Estimates for ideal, clean interfaces

{"formula": "R-3m B6O(10-11) on P63/mmc SrAgP(10-10)", "xc": "ML-r2SCAN+rVV10", "work of separation [J/m²]": 1.07}
{"formula": "P6/mmm SrPd5(10-10) on P-6m2 GaSe(0001)", "xc": "ML-r2SCAN+rVV10", "remark": "this method failed a lab check: work of separation", "work of separation [J/m²]": 0.96}
{"formula": "PrHg(110) (Pm-3m) grown on PdCoO2(01-12) (R-3m)", "xc": "ML-r2SCAN+rVV10", "work of separation [J/m²]": 2.72}
{"formula": "Ti3AlN(110) (Pm-3m) grown on Al(110) (Fm-3m)", "xc": "ML-r2SCAN+rVV10", "work of separation [J/m²]": 4.51}
{"formula": "Fddd TiGe2(010) on P4/mmm FePd(001)", "xc": "ML-r2SCAN+rVV10", "work of separation [J/m²]": 3.47}
{"formula": "P63/mmc Ru(10-10) on P63/mmc Pt2Si3(0001)", "xc": "ML-r2SCAN+rVV10", "work of separation [J/m²]": 4.15}
{"formula": "MnAl(201) (P4/mmm) grown on Ta(100) (Im-3m)", "xc": "ML-r2SCAN+rVV10", "work of separation [J/m²]": 3.87}
{"formula": "CaF2(111) (Fm-3m) grown on CaMg2As2(10-11) (P-3m1)", "xc": "ML-r2SCAN+rVV10", "work of separation [J/m²]": 0.47}